Surrogate-model predictions for real and hypothetical materials (not calculations):

ZnTe(001)/NbAl3 interface | ML-r2SCAN with HSE06 band edges (remark: this method failed a lab check) | electron barrier 1.0 eV
CsAgHgBr4 (P21/m) | ML-r2SCAN+rVV10 | electron effective mass 0.4 electron masses
rubidium gallium arsenide Rb3GaAs2 (P3121, trigonal) | ML-r2SCAN+rVV10 | hole mass 2.8 m_e
keutschite (AgCu2AsS4), rubidium interstitial defect | an ML model of the study of a defect (r2SCAN, against HSE06's band edges, with one trapped carrier's self-interaction removed) (remark: further charges may be stable) | defect's formation energy in mid-gap, under the growth that favours it 3.8 eV
Zr2Rh2Ge (C2/c), (100) surface | ML-r²SCAN | work function 3.9 eV
Pnma Cr3C(010) on P42/nmc HfO2(100) | ML-r2SCAN+rVV10 (remark: this method failed a lab check) | work of separation 2.6 J/m²
magnesium barium telluride MgBa3Te4 (I-42m, tetragonal) | ML-r2SCAN+rVV10 | electron effective mass 0.5 electron masses
amorphous (SiO2)0.589(SrO)0.3(Ta2O5)0.111 | an ML model of a learned potential | density 4.1 g/cm³